ML-r2SCAN meta-GGA gives Y2ReMg in P4/mmm a modulus of elasticity in shear of 32.0 GPa. ML-HSE06 hybrid DFT gives Ag3BiF6 in R-3c an optical dielectric constant of 2.94. ML-r2SCAN meta-GGA predicts that Zr3SiC in Cmcm has a resistivity ρ at 300 K of 32.7 uOhm cm. ML-HSE06 hybrid DFT predicts that a Sr interstitial (Sr(i)) in MgSrTe2 in I-42d (remark: further charges may be stable) has a (+/0) CTL above the VBM of 2.77 eV. ML-HSE06+SOC predicts that the In0.0625Al0.9375As0.75Sb0.25–AlAs heterointerface (substrate: InP(110)) (remark: this method failed a lab check) has a CBO (AlAs relative to In0.0625Al0.9375As0.75Sb0.25) of -0.14 eV. ML-r2SCAN+rVV10 gives 1L HfS2/ZrSiS an unrelaxed work of separation W_sep of 0.26 J m-2. ML-r2SCAN meta-GGA gives the (100) facet of Fe13Al3 in Pm-3m a work function φ of 4.01 eV. ML-r2SCAN+rVV10 with HSE06 band edges predicts that the LaTaO4(001)/ScAlN2(010) [wurtzite (10-10)] interface has a VBO (LaTaO4 relative to ScAlN2) of -1.91 eV. ML-GW (G0W0@HSE06) gives PbMg39O40 in P-1 an estimated band gap E_g of 5.50 eV. an ML model of a calculation of effective masses (r2SCAN on HSE06's structure, without spin-orbit coupling) gives ThO2 in P42/mnm an avg. m_h* of 1.46 m_e. ML-r2SCAN with HSE06 band edges gives antisite Sb on the S sublattice (Sb(S)) in LiSbS2 in C2/c (remark: further charges may be stable) an acceptor ionization energy (0/-) of 0.17 eV. ML-r2SCAN+rVV10 with HSE06 band edges gives 1L MoS2/Rh(111) (remark: this method failed a lab check) a Schottky barrier Φ_n of 0.86 eV. ML-r2SCAN+rVV10 predicts that In8Al4SbP11 in Cm has a ΔE_f of -0.44 eV/atom. ML-r2SCAN meta-GGA predicts that a-La12.1Ta11.1Si10.4O66.5 (remark: a learned potential made the glass) has a formation energy per atom of -3.25 eV/atom. ML-r2SCAN+rVV10 gives 1L MoSe2/TaSe2 an unrelaxed work of separation W_sep of 0.32 J m-2. ML-r2SCAN meta-GGA gives the (100) facet of RuAsAg in Pnma a work function φ of 4.50 eV. ML-r2SCAN+U gives a neutral vacant Gd site (Va(Gd)) in Gd3In5O12 in R3m (Gd-rich) an E_form of 13.69 eV. ML-r2SCAN+rVV10 with HSE06 band edges gives Ti5Si4(001) on a ScNiBi(100) substrate (remark: this method failed a lab check) a Schottky barrier Φ_n of 0.29 eV. ML-DD-RSH-CAM predicts that O vacancy in Hf3TiO8 in I-42m (remark: further charges may be stable) has an acceptor ionization energy (0/-) of 5.17 eV. ML-r2SCAN meta-GGA predicts that Ba4RaZnSb2O9 in P-1 has a ΔE_f of -2.40 eV/atom. ML-HSE06 hybrid DFT predicts that Ca7Y24ZnPt40 in P-6m2 has an estimated band gap E_g of 0.00 eV. an ML model of the study of a defect (r2SCAN, against HSE06's band edges) gives a Fe substitutional on Ge (Fe(Ge)) in CdZnGe2P4 in I-4 (remark: further charges may be stable) a mid-gap defect formation energy in the most favourable chemical-potential limit of 1.46 eV. ML-HSE06 hybrid DFT predicts that BaMo6Te3S3 in P-6 has an estimated band gap E_g of 0.00 eV. ML-r2SCAN+rVV10 gives Sc5ZrN4 in C2/m an estimated band gap E_g of 0.00 eV.